{"formula": "(10-1)-oriented As2 Ca1 Ga2 surface", "sg": "#10", "case": "from the bulk band edges", "xc": "ML-r2SCAN", "IP [eV]": 3.41}
{"formula": "(1-11)-oriented Ba1 Co1 F4 surface", "sg": "#2", "case": "from the bulk band edges", "xc": "ML-r2SCAN+U", "IP [eV]": 6.31}
{"formula": "Mg4Bi6O13", "sg": "Amm2", "case": "(120) surface, from the bulk band edges", "xc": "ML-HSE06", "IP [eV]": 6.11}
{"formula": "(010)-oriented Na1 Nd1 P2 S7 surface", "sg": "#14", "case": "from the bulk band edges", "xc": "ML-HSE06", "remark": "4f levels left out", "IP [eV]": 6.67}
{"formula": "(001)-oriented As3 Ga1 In2 surface", "sg": "#119", "case": "from the bulk band edges", "xc": "ML-HSE06", "IP [eV]": 4.89}
{"formula": "(10-12)-oriented As2 Cd2 Sr1 surface", "sg": "#164", "case": "from the bulk band edges", "xc": "ML-r2SCAN", "IP [eV]": 4.05}
{"formula": "(001)-oriented Se5 Tl2 surface", "sg": "#19", "case": "from the bulk band edges", "xc": "ML-HSE06", "IP [eV]": 5.11}
{"formula": "(101)-oriented Br5 Ge2 Rb1 surface", "sg": "#140", "case": "from the bulk band edges", "xc": "ML-r2SCAN+rVV10", "IP [eV]": 6.31}
{"formula": "(210)-oriented B12 Fe1 Si2 surface", "sg": "#62", "case": "from the bulk band edges", "xc": "ML-HSE06", "IP [eV]": 5.52}
{"formula": "Y2ZnTiO6", "sg": "P21/c", "case": "(10-1) surface, from the bulk band edges", "xc": "ML-HSE06", "IP [eV]": 7.11}
{"formula": "(010)-oriented double perovskite Sr2ZnWO6 surface", "sg": "#14", "case": "from the bulk band edges", "xc": "ML-r2SCAN", "IP [eV]": 6.70}
{"formula": "MgBe3Te4", "sg": "P-43m", "case": "(210) surface, from the bulk band edges", "xc": "ML-HSE06", "IP [eV]": 5.93}
{"formula": "(0001)-oriented Bi1 La1 Mo1 O6 surface", "sg": "#163", "case": "from the bulk band edges", "xc": "ML-r2SCAN", "IP [eV]": 5.12}
{"formula": "(110)-oriented In2 K2 O16 Te6 surface", "sg": "#2", "case": "from the bulk band edges", "xc": "ML-r2SCAN", "IP [eV]": 6.07}
{"formula": "(011)-oriented Ba1 Nd2 Ni1 O5 surface", "sg": "#71", "case": "from the bulk band edges", "xc": "ML-HSE06", "remark": "4f levels left out", "IP [eV]": 3.60}
{"formula": "(1-12)-oriented C18H16FN surface", "sg": "#2", "case": "from the bulk band edges", "xc": "ML-HSE06", "IP [eV]": 5.92}